# A fitted model's guesses for real and hypothetical materials (not simulated directly)

We ran ML-r²SCAN+rVV10 on the TiSe<sub>2</sub>/single-layer HfSe<sub>2</sub> junction and found that its work of adhesion W<sub>adh</sub> for rigid separation is 0.25 J m-2.
When monolayer MoTe2 on Td-WTe2 is calculated with ML-r²SCAN+rVV10 with HSE06 band edges (remark: this method failed a lab check), the electron Schottky barrier is 0.97 eV.